Surrogate-model predictions

compound & space group & case & functional & remark & result \\
\hline
α-quartz germanium(IV) oxide & - & manganese interstitial migration, charge state +1 & ML-estimated DFT (r2SCAN) & - & migration barrier 0.32 eV \\
4H-SiC & P63mc & Sr on C's site next to interstitial O & ML-hybrid DFT (HSE06) & shallow levels aren't counted & transition level below conduction band (-1/-2) 0.56 eV \\
monoclinic ZrO2 & P21/c & Cl on O's site next to interstitial Ni & estimated hybrid DFT (HSE06) & - & binding energy (positive if they attract) (between neutral defects) 0.57 eV \\
α-aluminum(III) oxide & - & tungsten–magnesium complex (W$_{Al}$–Mg$_{Al}$) & ML-estimated hybrid DFT (HSE06) & - & binding energy (positive if they attract) (between neutral defects) 5.03 eV \\
cubic boron monoarsenide & - & silicon–molybdenum complex (Si$_{B}$–Mo$_{B}$) & ML-estimated hybrid DFT (HSE06) & shallow levels aren't counted & transition level above valence band (+2/+1) 0.73 eV \\
wurtzite gallium mononitride & P6$_3$mc & vanadium interstitial next to the lithium interstitial & ML-estimated hybrid DFT (HSE06) & - & binding energy (positive if they attract) (Li_i(+1) + vanadium_i(+3) → Li_i–vanadium_i(+4)) -1.06 eV \\
wurtzite zinc monoxide & - & hafnium–silver complex (Hf$_{Zn}$–Ag$_{Zn}$) & ML-hybrid DFT (HSE06) & - & binding energy (positive if they attract) (Fermi level at the conduction band's bottom) 1.06 eV \\
diamond (carbon) & - & carbon–rhenium complex (C$_{i}$–Re$_{C}$) & estimated hybrid DFT (HSE06) & - & binding energy (positive if they attract) (between neutral defects) 5.86 eV \\
diamond-cubic elemental silicon & - & ruthenium interstitial migration, charge state +1 & estimated DFT (r2SCAN) & - & migration barrier 0.97 eV \\
diamond-cubic Ge & Fd-3m & Ag on Ge's site next to S on Ge's site & ML-hybrid DFT (HSE06) & shallow levels aren't counted & transition level above valence band (0/-1) 0.59 eV \\
zinc-blende gallium monoarsenide & F-43m & arsenic–sulfur complex (As$_{i}$–S$_{As}$) & estimated hybrid DFT (HSE06) & - & binding energy (positive if they attract) (S_As(+1) + As_i(+1) → S_As–As_i(+2)) -0.14 eV \\
ZnTe & F-43m & Sc migration by the vacancy mechanism, zinc-blende, on Zn's site, paired with a vacancy of Zn, charge -1 & ML-estimated DFT (r2SCAN) & - & migration barrier 1.41 eV \\
zinc-blende gallium(III) antimonide & F-43m & chlorine–zinc complex (Cl$_{i}$–Zn$_{Ga}$) & ML-estimated hybrid DFT (HSE06) & - & binding energy (positive if they attract) (Fermi level at mid-gap) 0.38 eV \\
wurtzite aluminium nitride & P6$_3$mc & vacancy–manganese complex (V$_{Al}$–Mn$_{Al}$) & ML-predicted hybrid DFT (HSE06) & - & binding energy (positive if they attract) (Mn_Al(+1) + v_Al(+1) → Mn_Al–v_Al(+2)) 0.38 eV \\
2H-moly disulfide & P6$_3$/mmc & potassium–tungsten complex (K$_{i}$–W$_{Mo}$) & surrogate hybrid DFT (HSE06) & - & binding energy (positive if they attract) (Fermi level at the conduction band's bottom) -0.07 eV \\
hexagonal lanthanum sesquioxide & - & lanthanum-vacancy-assisted migration of lanthanum-site potassium, charge state -5 & estimated DFT (r2SCAN) & - & migration barrier 1.93 eV \\
orthorhombic disilicon dinitride oxide & - & nitrogen-vacancy-assisted migration of nitrogen-site arsenic, charge state -1 & estimated DFT (r2SCAN) & - & migration barrier 4.42 eV \\
β-Ga2O3 & C2/m & C on O's site next to La on Ga's site & estimated hybrid DFT (HSE06) & - & binding energy (positive if they attract) (between neutral defects) -0.42 eV \\
GaP & F-43m & Br migration by the interstitial mechanism, zinc-blende, charge -1 & ML-predicted DFT (r2SCAN) & - & migration barrier 0.92 eV \\
indium gallium zinc oxide & P2/m & magnesium–aluminum complex (Mg$_{Zn}$–Al$_{In}$), an ordered alloy & surrogate hybrid DFT (HSE06) & shallow levels aren't counted & transition level below conduction band (+1/0) 2.92 eV \\
wurtzite beryllium monoxide & - & chromium interstitial migration, charge state +3 & surrogate DFT (r2SCAN) & - & migration barrier 1.98 eV \\
MgO & Fm-3m & As on O's site next to B on Mg's site & ML-estimated hybrid DFT (HSE06) & - & binding energy (positive if they attract) (As_O(0) + B_Mg(+1) → As_O–B_Mg(+1)) 2.04 eV \\
rhombohedral lanthanum aluminium oxide & - & nitrogen interstitial migration, charge state +1 & surrogate hybrid DFT (HSE06) & - & migration barrier 2.09 eV \\
c-diindium trioxide & - & chromium–molybdenum complex (Cr$_{i}$–Mo$_{In}$) & ML-hybrid DFT (HSE06) & shallow levels aren't counted & transition level above valence band (+4/+3) 1.03 eV \\
bixbyite scandium sesquioxide & - & scandium-vacancy-assisted migration of scandium-site yttrium, charge state -3 & ML-hybrid DFT (HSE06) & - & migration barrier 2.75 eV \\
AlAs & F-43m & Mo migration by the interstitial mechanism, zinc-blende, charge +1 & ML-predicted DFT (r2SCAN) & - & migration barrier 1.49 eV \\
monoclinic hafnium(IV) oxide & P2$_1$/c & lutetium–boron complex (Lu$_{Hf}$–B$_{Hf}$) & ML-predicted hybrid DFT (HSE06) & - & binding energy (positive if they attract) (B_Hf(+1) + Lu_Hf(-1) → B_Hf–Lu_Hf(0)) 1.26 eV \\
zinc-blende indium monophosphide & F-43m & indium–magnesium complex (In$_{i}$–Mg$_{In}$) & ML-predicted hybrid DFT (HSE06) & shallow levels aren't counted & transition level above valence band (+2/0) 1.13 eV \\
HfSiO4 & I41/amd & Mn on Hf's site next to Ti on Si's site & surrogate hybrid DFT (HSE06) & shallow levels aren't counted & transition level above valence band (-2/-3) 5.53 eV \\
calcium difluoride & Fm-3m & sodium–nitrogen complex (Na$_{Ca}$–N$_{F}$) & surrogate hybrid DFT (HSE06) & - & binding energy (positive if they attract) (N_F(+2) + Na_Ca(-1) → N_F–Na_Ca(+1)) 1.65 eV \\
ordered Hf$_{0.5}$Zr$_{0.5}$O$_2$ & Pc & carbon–titanium complex (C$_{i}$–Ti$_{Zr}$), an ordered alloy & ML-hybrid DFT (HSE06) & - & binding energy (positive if they attract) (Ti_Zr(-1) + C_i(-2) → Ti_Zr–C_i(-3)) 0.15 eV \\
C54 titanium disilicide & - & silicon-vacancy-assisted migration of silicon-site chlorine & ML-predicted DFT (r2SCAN) & - & migration barrier 1.13 eV \\